1. Pd9 Sn1 Ti2 (P4/mmm): ML-r2SCAN plasma frequency 2.18 eV
2. Ir6 Mg1 Sc5 (Immm): ML-r2SCAN plasma frequency 5.15 eV